According to ML-r2SCAN meta-GGA, Mg$_2$InSi$_2$S$_7$ [P2$_1$/m, #11] (temperature: 300) has a mean lattice thermal conductivity with one isotope of each element at 300 K by the Boltzmann equation in r2SCAN of 1.87 W/(m K). According to ML-r2SCAN meta-GGA, the (110) surface of ErRuIr [Imma] has a work function of 3.86 eV. According to ML-r2SCAN meta-GGA, amorphous Zr29As61Te10 (remark: a learned potential made the glass) has a static dielectric constant of 21.6. According to ML-HSE06 hybrid DFT, interstitial Li in barium lithium antimonide (BaLiSb) [P6$_3$/mmc, #194] (remark: further charges may be stable) has a transition level above valence band (+1/0) of 1.09 eV.